Approximate values from a learned model for known or invented materials (not simulated directly):

[ML-r2SCAN meta-GGA] PaAgLi₂S₄ [P2/m], at 300 K: ρc_v = 1.95 MJ/(m³ K)